LaZrAlW (No. 123), (100) surface plane by ML-r²SCAN -> vacuum work function 3.20 eV
MgHf5Zn6 (Immm), (011) surface by ML-r²SCAN -> vacuum work function 3.92 eV